{"compound": "VThNiPd", "space_group": "Pmmm", "method": "ML-r2SCAN", "hydrostatic bulk modulus [GPa]": 125}
{"compound": "ZnTiSeO6", "space_group": "P42nm, no. 102", "method": "ML-r2SCAN", "hydrostatic bulk modulus [GPa]": 199}
{"compound": "CaPd2PtP", "space_group": "Pm, no. 6", "method": "ML-r2SCAN", "hydrostatic bulk modulus [GPa]": 125}
{"compound": "Be3Ga2SiPt6", "space_group": "Pmn21, no. 31", "method": "ML-r2SCAN", "hydrostatic bulk modulus [GPa]": 192}
{"compound": "LaPd4In2Ga", "space_group": "R-3m", "method": "ML-r2SCAN", "hydrostatic bulk modulus [GPa]": 98}
{"compound": "Nb4SnB3", "space_group": "P63/mmc", "method": "ML-r2SCAN", "hydrostatic bulk modulus [GPa]": 192}
{"compound": "Sc2MoNi", "space_group": "P4/mmm, no. 123", "method": "ML-r2SCAN", "hydrostatic bulk modulus [GPa]": 114}
{"compound": "Au6ZnSi5", "space_group": "Cmmm", "method": "ML-r2SCAN", "hydrostatic bulk modulus [GPa]": 117}
{"compound": "Ni7GeAs2", "space_group": "I4/mmm", "method": "ML-r2SCAN", "hydrostatic bulk modulus [GPa]": 182}
{"compound": "Sc8Al19Sn4Mo4Pd2", "space_group": "P1, no. 1", "method": "ML-r2SCAN", "hydrostatic bulk modulus [GPa]": 106}
{"compound": "Sr2LiBiO6", "space_group": "Fm-3m, no. 225", "method": "ML-r2SCAN", "hydrostatic bulk modulus [GPa]": 88}
{"compound": "HfNb2ZnFe4Rh7", "space_group": "P3m1, no. 156", "method": "ML-r2SCAN", "hydrostatic bulk modulus [GPa]": 209}